Output of a DFT surrogate.

RbBiW2O8 (space group C2/c) by ML-r2SCAN -> vibrational free energy (100 K) 59.7 meV/atom